Within ML-r2SCAN, the (20-1) surface of CoRh2Te6 (cobalt rhodium telluride) (C2/m) is found to have a meta-GGA (r2SCAN) adsorption energy for *H of -0.1 eV.
Within ML-r²SCAN+rVV10, CsPbHgBr5 (cesium lead mercury bromide) (C2/c) is found to have a hole effective mass of 0.8 mₑ.